Machine-learning estimates, not calculations

ML-estimated r²SCAN+rVV10 predicts that the cubic CoAl(110)/hexagonal WC(11-20) interface has a work of separation of 4.1 J/m².
ML-estimated r²SCAN+rVV10 gives the hexagonal AlB₂(10-11)/hexagonal MoS₂(0001) interface (remark: this method failed a lab check: work of separation) a work of separation of 0.5 J/m².
ML-estimated r²SCAN+rVV10 predicts that the cubic Na(110)/tetragonal MgF₂(100) interface (remark: this method failed a lab check: work of separation) has a work of separation of 0.4 J/m².
ML-estimated r²SCAN+rVV10 gives the cubic V(111)/cubic ScF₃(110) interface (remark: this method failed a lab check: work of separation) a work of separation of 1.3 J/m².
ML-estimated r²SCAN+rVV10 predicts that Fd-3m ScNi2(100) on P63/mmc NiAs(10-10) has a work of separation of 3.6 J/m².
ML-estimated r²SCAN+rVV10 gives the cubic ErSb(100)/tetragonal Zr₂Si(101) interface a work of separation of 1.9 J/m².
ML-estimated r²SCAN+rVV10 gives Pm-3m AuZn(111) on Im-3m Li(111) a work of separation of 2.7 J/m².
ML-estimated r²SCAN+rVV10 gives the tetragonal ZrO₂(101)/orthorhombic Ba₂ZnAs₂(010) interface a work of separation of 0.7 J/m².
ML-estimated r²SCAN+rVV10 predicts that the cubic Cu(110)/cubic Ca(100) interface has a work of separation of 2.3 J/m².
ML-estimated r²SCAN+rVV10 predicts that the rhombohedral SrCN₂(01-12)/cubic ZnS(110) interface has a work of separation of 1.1 J/m².
ML-estimated r²SCAN+rVV10 predicts that the monoclinic Ni₅Ge₃(100)/hexagonal La(0001) interface has a work of separation of 3.2 J/m².
ML-estimated r²SCAN+rVV10 gives the hexagonal LaZn₅(10-10)/cubic VRh₃(100) interface a work of separation of 3.9 J/m².